Estimates for ideal, clean interfaces

According to estimated r2SCAN+rVV10, a tetragonal WSi₂ (001)/orthorhombic CaBr₂ (110) junction (remark: this method failed a lab check: work of separation) has an ideal work of separation (W_sep) of 0.4 J m⁻². At the estimated r2SCAN+rVV10 level, a tetragonal TiAl (001)/orthorhombic BiF₃ (010) junction (remark: this method failed a lab check: work of separation) shows an ideal work of separation (W_sep) of 3.4 J m⁻². At the estimated r2SCAN+rVV10 level, a fcc Au (111)/trigonal Tm₂O₂S (0001) junction (remark: this method failed a lab check: work of separation) shows an ideal work of separation (W_sep) of 0.8 J m⁻². At the estimated r2SCAN+rVV10 level, a hexagonal ScB₂ (10-11)/cubic Cu₃VS₄ (110) junction (remark: this method failed a lab check: work of separation) shows an ideal work of separation (W_sep) of 1.9 J m⁻². At the estimated r2SCAN+rVV10 level, a CsCl-type TbZn (110)/monoclinic ZnWO₄ (010) junction (remark: this method failed a lab check: work of separation) shows an ideal work of separation (W_sep) of 2 J m⁻². At the estimated r2SCAN+rVV10 level, a B₂₇-TiB (001)/cubic HfN (100) junction shows an ideal work of separation (W_sep) of 4.5 J m⁻². According to estimated r2SCAN+rVV10, a hexagonal NbAu₂ (10-10)/tetragonal BiOCl (001) junction (remark: this method failed a lab check: work of separation) has an ideal work of separation (W_sep) of 1.5 J m⁻². According to estimated r2SCAN+rVV10, a hexagonal Mg (0001)/orthorhombic PdGe (111) junction has an ideal work of separation (W_sep) of 2.1 J m⁻². According to estimated r2SCAN+rVV10, CoO-terminated PtCoO₂ (01−11) covered by Sr (001) (remark: this method has passed no lab check, and failed one on pairs that react) has a separation work of 2.5 J m⁻². At the estimated r2SCAN+rVV10 level, Pnma Na2S5(110) on Pnma CaZrO3(010) shows an ideal work of separation (W_sep) of 0.7 J m⁻². According to estimated r2SCAN+rVV10, a face-centered cubic Ag (111)/tetragonal PdHg (101) junction has an ideal work of separation (W_sep) of 2.3 J m⁻². According to estimated r2SCAN+rVV10, P63/mmc K3P(10-10) on I-42m NiSi3P4(101) has an ideal work of separation (W_sep) of 1.2 J m⁻². At the estimated r2SCAN+rVV10 level, an AlB2-type YSi₂ (11-20)/orthorhombic PdGe (011) junction shows an ideal work of separation (W_sep) of 1.6 J m⁻². According to estimated r2SCAN+rVV10, a β-ThCl₄ (100)/hexagonal CdSe (10-10) junction has an ideal work of separation (W_sep) of 0.2 J m⁻². At the estimated r2SCAN+rVV10 level, a tetragonal ZnGeAs₂ (100)/cubic Cu₃NbSe₄ (100) junction shows an ideal work of separation (W_sep) of 0.6 J m⁻². At the estimated r2SCAN+rVV10 level, Im-3m K(110) on Pm-3m LuMg(110) shows an ideal work of separation (W_sep) of 0.7 J m⁻². At the estimated r2SCAN+rVV10 level, Ga(010) on ZrC(110) (rock salt structure) (remark: this method has passed no lab check, and failed one on pairs that react) shows a separation work of 3.4 J m⁻². According to estimated r2SCAN+rVV10, Cmcm YSi(001) on P42/mnm CrO2(101) has an ideal work of separation (W_sep) of 3 J m⁻². According to estimated r2SCAN+rVV10, Fm-3m Cs2TeCl6(110) on Fm-3m Cs2PbCl6(110) has an ideal work of separation (W_sep) of 0.3 J m⁻². At the estimated r2SCAN+rVV10 level, Pt(001) on LaAlO3(10−14) (rhombohedral perovskite structure) (remark: this method failed a lab check: a work of adhesion's change between two substrates) shows a separation work of 1.6 J m⁻². According to estimated r2SCAN+rVV10, Y₂SiO₅ (−111) covered by Nb (110) (remark: this method failed a lab check: a work of adhesion's change between two substrates) has a separation work of 1.5 J m⁻². According to estimated r2SCAN+rVV10, Pm-3m Ti3AlC(100) on I4/mmm Sr2ZnN2(001) (remark: this method failed a lab check: work of separation) has an ideal work of separation (W_sep) of 1.8 J m⁻². At the estimated r2SCAN+rVV10 level, a hexagonal Ta₂GaC (0001)/L12 VIr₃ (100) junction shows an ideal work of separation (W_sep) of 6.8 J m⁻². According to estimated r2SCAN+rVV10, a fcc Rh (111)/tetragonal BaWO₄ (001) junction (remark: this method failed a lab check: work of separation) has an ideal work of separation (W_sep) of 0.9 J m⁻².